In place of calculations or measurements, all entries below give a machine-learned model's estimate of what the named method would yield. Some random noise has been added.

According to estimated HSE06, the incremental interstitial binding energy for the C_i defect attached to the N3V cluster in diamond-cubic Ge (Fd-3m) (remark: all defects neutral) equals 3.1 eV.
The estimated HSE06 prediction for the pairing energy for neutral pair from neutral constituents (positive if bound) of a Na substitutional adjacent to a Hf interstitial defect in α-germanium is about 2.9 eV.
We report the estimated HSE06 pair binding energy (positive if bound) for neutral defects for a complex of a F-on-Si substitution and a Sn-on-Ge substitution in zinc-blende Si₀.₅Ge₀.₅ (ordered alloy phase) as 0.9 eV.
If you need the E<sub>b</sub> (energy cost of separating the pair) for neutral defects for a magnesium–molybdenum defect pair (Mg<sub>Ge</sub>–Mo<sub>Ge</sub>) in diamond-cubic Ge, estimated HSE06 gives 0.91 eV.
When the complex formed by a zirconium substitutional on silicon and a barium substitutional on silicon in zinc-blende SiGe (an ordered alloy) is treated with estimated HSE06, the binding energy (positive if they attract) (between neutral defects) is 1.1 eV.
Going by estimated HSE06, the complex binding energy for neutral pair from neutral constituents (energy cost of separating the pair) for the Cr-Ca pair (Cr_Si–Ca_Ge) in zinc-blende SiGe (long-range-ordered alloy) should be about 2.1 eV.
The estimated HSE06 result for the attachment energy (one extra neutral interstitial joining a neutral cluster, positive if bound) of the defect in diamond-cubic Ge (Fd-3m) made by adding one F atom in an interstitial position to a vacancy decorated with two C on adjacent substitutional sites is about 1.92 eV.
The binding energy (positive if they attract) (between neutral defects) for a Mn interstitial defect adjacent to Sn incorporated on the Si sublattice (Mn_i–Sn_Si) in zinc-blende Si0.5Ge0.5 (F-43m, modeled as an ordered alloy), according to estimated HSE06, is -0.1 eV.
Q: What is the estimated HSE06 binding energy of the complex for neutral pair from neutral constituents (positive = bound) for a N atom occupying a Ge lattice site neighboring interstitial O in zinc-blende Si₀.₅Ge₀.₅ (an ordered alloy)? A: about 2.3 eV.
Here the E_bind (> 0 is attractive) for neutral defects for the arsenic-nitrogen pair (As_{Ge}–N_{i}) in Ge (germanium) is given by estimated HSE06 as 1.14 eV.
Within the estimated HSE06 approximation, the complex binding energy (neutral defects, energy released on pairing) for the (Pd_i + La_Si) complex in diamond cubic Si (#227) takes the value 1.92 eV.
Within the estimated HSE06 approximation, the full dissociation energy (cost of separating the cluster into a vacancy and individual dopants, all neutral) for a single As2Be2V defect in diamond-cubic Ge takes the value 4.8 eV.
Estimated interstitial binding energy (relative to the existing neutral cluster and a distant neutral interstitial, positive if bound) for a vacant site bordered by four Se in substitutional positions in diamond cubic Si (Fd-3m) after capturing one Pd atom in an interstitial position (estimated HSE06): about 0.67 eV.
Method: estimated HSE06; property: binding energy (positive if they attract) (between neutral defects); structure: the complex formed by yttrium incorporated on the germanium sublattice and an interstitial sodium atom in zinc-blende Si0.5Ge0.5 (F-43m, ordered alloy); value: about 2.25 eV.
